According to ML-r2SCAN+U+rVV10 on a learned potential's paths, oxygen vacancy migration in C12H7BrN2O2S [P-1] (ion charge: -2, path: the easiest) has an Em of 1.05 eV.
According to ML-r2SCAN on a learned potential's paths, Zn migration by the vacancy mechanism in TiZn3 [I4/mmm] (path: the easiest) has an Em of 0.47 eV.
According to ML-r2SCAN+rVV10 on a learned potential's paths, silicon vacancy migration in Si24Sb8As16Ru3S21 [P1] (ion charge: 2, path: the easiest) has an Em of 1.32 eV.
At the ML-HSE06 on a learned potential's paths level, beryllium vacancy migration in Cd4BeTe5 [P3m1] (ion charge: 2, path: the easiest) shows an Em of 1.34 eV.
At the ML-HSE06 on a learned potential's paths level, interstitial cadmium diffusion in CdSc4O7 [C2/c] (ion charge: 2, path: the easiest) shows an Em of 0.53 eV.
At the ML-r2SCAN on a learned potential's paths level, Co migration by the vacancy mechanism in La7Co6 [R-3m] (path: the easiest) shows an Em of 1.06 eV.
According to ML-r2SCAN on a learned potential's paths, O migration by the vacancy mechanism in Sr2Mn5O9 [P4/mmm] (path: the easiest) has an Em of 0.74 eV.
At the ML-r2SCAN on a learned potential's paths level, In migration by the vacancy mechanism in InNbO4 [C2/m] (charge: 3, path: the easiest) shows an Em of 1.62 eV.
According to ML-r2SCAN on a learned potential's paths, V migration by the interstitial mechanism in NbVSe8 [P422] (path: the easiest) has an Em of 0.89 eV.
At the ML-r2SCAN on a learned potential's paths level, N migration by the vacancy mechanism in Ba4NpN5 [I4] (charge: -3, path: the easiest) shows an Em of 1.18 eV.
At the ML-r2SCAN on a learned potential's paths level, zinc vacancy migration in ordered Cd0.125Zn0.875S [F-43m] (ion charge: 2, path: the easiest) shows an Em of 1.27 eV.
According to ML-r2SCAN on a learned potential's paths, interstitial aluminum diffusion in CoAl2 [Fm-3m] (path: the easiest) has an Em of 1.01 eV.
At the ML-r2SCAN on a learned potential's paths level, rhodium vacancy migration in Rh2B [I4/mcm] (path: the easiest) shows an Em of 1.70 eV.
At the ML-HSE06 on a learned potential's paths level, interstitial oxygen diffusion in dirhenium heptoxide [Cmc21] (ion charge: 3, path: the easiest) shows an Em of 0.93 eV.
At the ML-r2SCAN on a learned potential's paths level, interstitial selenium diffusion in Ti9W4Se [P63/mmc] (path: the easiest) shows an Em of 2.01 eV.
At the ML-r2SCAN on a learned potential's paths level, Zn migration by the vacancy mechanism in ZnGeAs2 [P42/mmc] (charge: 2, path: the easiest) shows an Em of 1.12 eV.
At the ML-r2SCAN on a learned potential's paths level, antimony vacancy migration in parapierrotite (TlSb5S8) (ion charge: 2, path: the easiest) shows an Em of 0.89 eV.
At the ML-HSE06 on a learned potential's paths level, Ba migration by the vacancy mechanism in BaNb2O6 [Pbam] (charge: 2, path: the easiest) shows an Em of 3.00 eV.
At the ML-r2SCAN on a learned potential's paths level, germanium vacancy migration in Sc5Hf5Ge6 [Amm2] (path: the easiest) shows an Em of 2.03 eV.
At the ML-r2SCAN on a learned potential's paths level, C migration by the vacancy mechanism in CsY(CO3)2 [C2/c] (charge: 2, path: the easiest) shows an Em of 1.35 eV.
At the ML-HSE06 on a learned potential's paths level, barium vacancy migration in BaMo(AsO4)2 [P-1] (ion charge: 2, path: the easiest) shows an Em of 1.61 eV.
At the ML-HSE06 on a learned potential's paths level, Zn migration by the vacancy mechanism in Zn2V2O7 [C2/c] (charge: 2, path: the easiest) shows an Em of 0.90 eV.
According to ML-HSE06 on a learned potential's paths, cerium vacancy migration in CeBi6O12 [P1] (ion charge: 2, path: the easiest) has an Em of 2.56 eV.
At the ML-r2SCAN on a learned potential's paths level, gallium vacancy migration in SrAl2Ga3Pd4 [P-3m1] (path: the easiest) shows an Em of 1.10 eV.
At the ML-r2SCAN on a learned potential's paths level, interstitial lanthanum diffusion in La2Zn2Si [C2/m] (path: the easiest) shows an Em of 0.63 eV.
At the ML-r2SCAN+U on a learned potential's paths level, oxygen vacancy migration in gadolinium(III) oxide [Ia-3] (ion charge: 2, path: the easiest) shows an Em of 0.94 eV.
According to ML-r2SCAN on a learned potential's paths, nitrogen vacancy migration in LiTi4N4 [I4/m] (path: the easiest) has an Em of 3.22 eV.
At the ML-r2SCAN+rVV10 on a learned potential's paths level, barium vacancy migration in inverse perovskite Ba3SiO (ion charge: 2, path: the easiest) shows an Em of 0.46 eV.
At the ML-HSE06 on a learned potential's paths level, aluminum vacancy migration in KCdAlP2 [P2/m] (ion charge: 3, path: the easiest) shows an Em of 1.30 eV.
According to ML-r2SCAN on a learned potential's paths, lutetium vacancy migration in Lu2W2O9 [P-1] (ion charge: 3, path: the easiest) has an Em of 2.70 eV.
According to ML-r2SCAN on a learned potential's paths, interstitial rhodium diffusion in Rh2Sn [Pnma] (path: the easiest) has an Em of 0.77 eV.
At the ML-r2SCAN+rVV10 on a learned potential's paths level, selenium vacancy migration in scandium sesquiselenide [C2/m] (path: the easiest) shows an Em of 1.78 eV.